Values estimated by a neural network (not simulated directly).

Zr₃Au deposited on AlSb(110)
functional: ML-r2SCAN
interface energy: 0.21 J/m2

Sc3Si5 on CdS(10-10)
functional: ML-r2SCAN
interface energy: -0.69 J/m2

Sm deposited on CdZnTe₂(001)
functional: ML-r2SCAN
interface energy: -2.29 J/m2

Co2Si on GaN(10-10)
functional: ML-r2SCAN
interface energy: 2.20 J/m2

Cr deposited on Ge(111)
functional: ML-r2SCAN
interface energy: 1.29 J/m2

YTe deposited on α-Ga₂O₃(0001)
functional: ML-r2SCAN
interface energy: -3.55 J/m2

PdCoO2 on AlGaN2(0001)
functional: ML-r2SCAN
interface energy: -2.40 J/m2

YGe deposited on InP(001)
functional: ML-r2SCAN
interface energy: -0.49 J/m2

Mo₃S₄ deposited on AlN(0001)
functional: ML-r2SCAN
interface energy: 2.00 J/m2

RhSn deposited on Si(110), with segregated Zn
functional: ML-r2SCAN
interface energy: 0.30 J/m2

Sm deposited on CdTe(001)
functional: ML-r2SCAN
interface energy: -2.08 J/m2

ZrPt₃ deposited on InGaP₂(001)
functional: ML-r2SCAN
interface energy: 0.79 J/m2

CoZn₁₃ deposited on BAs(001)
functional: ML-r2SCAN
interface energy: 0.75 J/m2

NbPd₃ deposited on CdSe(0001)
functional: ML-r2SCAN
interface energy: 0.74 J/m2

PdGa₅ deposited on AlP(110)
functional: ML-r2SCAN
interface energy: 0.70 J/m2

Hf₅Si₃ deposited on F-terminated diamond(001)
functional: ML-r2SCAN
interface energy: -1.92 J/m2

PdCoO₂ deposited on GaP(001)
functional: ML-r2SCAN
interface energy: -1.68 J/m2

BaSi₆ deposited on InGaAs₂(001)
functional: ML-r2SCAN
interface energy: -0.72 J/m2

FeGe deposited on 6H-SiC(0001)
functional: ML-r2SCAN
interface energy: 2.24 J/m2

VIr on AlGaN2(10-10)
functional: ML-r2SCAN
interface energy: 1.84 J/m2

LaGa₂ deposited on AlN(0001)
functional: ML-r2SCAN
interface energy: 1.72 J/m2

SrSi deposited on AlGaSb₂(001)
functional: ML-r2SCAN
interface energy: -0.44 J/m2

RuO₂ deposited on SiGe(110)
functional: ML-r2SCAN
interface energy: -4.53 J/m2

Pt deposited on H-terminated diamond(110)
functional: ML-r2SCAN
interface energy: 0.87 J/m2